Machine-learning estimates, not calculations

ML-estimated DFT (r2SCAN) predicts that interstitial silver (Ag_i) diffusion in zincblende InP (space group F-43m) (+2 charge state) has a migration barrier of 0.6 eV. ML-estimated hybrid DFT (HSE06) gives the complex formed by copper on the germanium site and fluorine on the oxygen site in rutile GeO2 (space group P4_2/mnm) a complex binding energy for (Cu_Ge–F_O)⁺ from Cu_Ge⁰ + F_O⁺ (positive means attraction) of 0.77 eV. ML-DFT (r2SCAN) gives the tungsten–vacancy pair moving on the silicon sublattice in 3C-SiC (space group F-43m) (neutral) a migration barrier of 4.67 eV. ML-hybrid DFT (HSE06) gives Nb on Zn's site next to interstitial N in InGaZnO4 (space group P2/m) (an ordered alloy) (remark: shallow levels aren't counted) a (4+/5+) thermodynamic transition level above the valence band edge of 0.12 eV. ML-hybrid DFT (HSE06) predicts that the complex formed by interstitial lithium and interstitial nickel in monoclinic HfO2 (remark: shallow levels aren't counted) has a (0/+) thermodynamic transition level below the conduction band edge of 0.68 eV. ML-predicted hybrid DFT (HSE06) predicts that Re on Al's site next to interstitial Cl in α-Al2O3 (space group R-3c) has a complex binding energy for (Re_Al–Cl_i)⁵⁺ from Re_Al⁴⁺ + Cl_i⁺ (positive means attraction) of -1.61 eV. ML-estimated hybrid DFT (HSE06) gives the complex formed by phosphorus on the oxygen site and titanium on the gallium site in β-Ga2O3 a complex binding energy for (P_O–Ti_Ga)⁶⁺ from P_O⁵⁺ + Ti_Ga⁺ (positive means attraction) of -1.42 eV. surrogate hybrid DFT (HSE06) predicts that the complex formed by interstitial hydrogen and interstitial sodium in alpha-quartz SiO2 has a complex binding energy for (H_i–Na_i)²⁺ from H_i⁺ + Na_i⁺ (positive means attraction) of -1.13 eV. ML-hybrid DFT (HSE06) gives the complex formed by a substitutional hafnium dopant and a substitutional platinum dopant in diamond (C) a complex binding energy for (Hf_C–Pt_C)²⁺ from Hf_C⁺ + Pt_C⁺ (positive means attraction) of 2.42 eV. surrogate hybrid DFT (HSE06) predicts that the complex formed by tin on the zirconium site and yttrium on the zirconium site in monoclinic ZrO2 (remark: shallow levels aren't counted) has a (0/+) thermodynamic transition level below the conduction band edge of 4.85 eV. surrogate hybrid DFT (HSE06) predicts that the complex formed by a substitutional arsenic dopant and a substitutional iodine dopant in α-Ge has a complex binding energy for (As_Ge–I_Ge)²⁺ from As_Ge⁺ + I_Ge⁺ (positive means attraction) of 0.47 eV. ML-predicted hybrid DFT (HSE06) predicts that Be on Hf's site next to Ga on Hf's site in HfZrO4 (space group Pc) (an ordered alloy) has a complex binding energy for EF at midgap (positive means attraction) of 0.05 eV. ML-predicted hybrid DFT (HSE06) gives the complex formed by copper on the gallium site and zirconium on the gallium site in wurtzite GaN a complex binding energy for EF at midgap (positive means attraction) of 0.96 eV. estimated hybrid DFT (HSE06) gives Lu on Si's site next to Pd on Si's site in diamond cubic Si (space group Fd-3m) (remark: shallow levels aren't counted) a (−/0) thermodynamic transition level above the valence band edge of 0.86 eV. ML-predicted hybrid DFT (HSE06) predicts that the complex formed by strontium on the tungsten site and zinc on the tungsten site in 2H-WS2 has a complex binding energy for (Sr_W–Zn_W)⁰ from Sr_W⁰ + Zn_W⁰ (positive means attraction) of 1.55 eV. surrogate hybrid DFT (HSE06) gives the complex formed by vanadium on the silicon site and interstitial hydrogen in zincblende SiGe (space group F-43m) (ordered alloy phase) (remark: shallow levels aren't counted) a (0/+) thermodynamic transition level below the conduction band edge of 1.01 eV. ML-hybrid DFT (HSE06) predicts that the complex formed by carbon on the silicon site and antimony on the silicon site in β-Si3N4 (space group P6_3/m) has a complex binding energy for neutral defects (positive means attraction) of 1.4 eV. ML-hybrid DFT (HSE06) gives the complex formed by tin on the lanthanum site and an oxygen vacancy in A-La2O3 a complex binding energy for neutral defects (positive means attraction) of 1.87 eV. surrogate hybrid DFT (HSE06) gives the arsenic–vacancy pair moving on the oxygen sublattice in wurtzite BeO (space group P6_3mc) (-1 charge state) a migration barrier of 5.19 eV. estimated hybrid DFT (HSE06) predicts that Mo on Y's site next to interstitial H in cubic Y2O3 (space group Ia-3) (remark: shallow levels aren't counted) has a (2+/3+) thermodynamic transition level above the valence band edge of 2.21 eV. ML-hybrid DFT (HSE06) predicts that the complex formed by indium on the boron site and a nitrogen-on-boron antisite defect in hexagonal BN (remark: shallow levels aren't counted) has a (−/0) thermodynamic transition level above the valence band edge of 4.46 eV. ML-estimated hybrid DFT (HSE06) gives the complex formed by nitrogen on the sulfur site and silicon on the sulfur site in zincblende ZnS (space group F-43m) a complex binding energy for (N_S–Si_S)²⁺ from N_S⁰ + Si_S²⁺ (positive means attraction) of 1.82 eV. estimated hybrid DFT (HSE06) gives the complex formed by carbon on the oxygen site and nitrogen on the oxygen site in cubic Sc2O3 (space group Ia-3) a complex binding energy for (C_O–N_O)³⁺ from C_O⁴⁺ + N_O⁻ (positive means attraction) of 3.47 eV. estimated hybrid DFT (HSE06) gives the complex formed by carbon on the titanium site and phosphorus on the titanium site in tetragonal SrTiO3 (space group I4/mcm) a complex binding energy for (C_Ti–P_Ti)²⁺ from C_Ti⁺ + P_Ti⁺ (positive means attraction) of 0.3 eV. ML-hybrid DFT (HSE06) gives the complex formed by indium on the zinc site and antimony on the zinc site in wurtzite ZnO a complex binding energy for (In_Zn–Sb_Zn)⁴⁺ from In_Zn⁺ + Sb_Zn³⁺ (positive means attraction) of -1.34 eV.